Surrogate-model predictions for known or invented materials (not first-principles results).

| compound | space group | method | remark | estimated minimum direct energy gap [eV] |
|---|---|---|---|---|
| Li2Ni3Si3O10 | P1 | ML-r2SCAN+U | - | 3.69 |
| lanthanum manganese indium selenide LaMnInSe3 | P2_1/m | ML-r2SCAN+rVV10 | - | 1.57 |
| C13H13ClFNO6 | P2_1 | ML-r2SCAN+rVV10 | - | 3.58 |
| TlInP2S6 | P-1 | ML-r2SCAN+rVV10 | - | 2.39 |
| RbSi3As3 | Pbam | ML-HSE06 hybrid DFT | - | 1.85 |
| lithium bismuth aluminum oxide Li2BiAlO4 | I-42m | ML-HSE06 hybrid DFT | - | 3.54 |
| FeSbO3 | C2/m | ML-r2SCAN+U | - | 2.00 |
| Mn6Al7O16F | I-42d | ML-r2SCAN meta-GGA | - | 2.19 |
| Cd5Be7As8 | C2/m | ML-HSE06 hybrid DFT | - | 1.09 |
| Mg3Cd2Ga2Sn4GeSb12 | Pc | ML-HSEsol | - | 0.66 |
| zirconium molybdenum nitride Zr3MoN6 | Cmc2_1 | ML-r2SCAN meta-GGA | - | 2.03 |
| C4Rb2N2O2STl2 | P2_1/c | ML-HSE06 hybrid DFT | - | 3.67 |
| C13H18BrNO2S | P-1 | ML-r2SCAN+rVV10 | - | 4.16 |
| cubic perovskite KCuF3 | - | ML-HSE06 hybrid DFT | - | 4.09 |
| strontium neodymium tantalum oxide Sr2NdTaO6 | P2_1/c | ML-r2SCAN meta-GGA | 4f levels left out | 4.37 |
| La2SbO3F3 | Pmmn | ML-HSE06 hybrid DFT | - | 4.48 |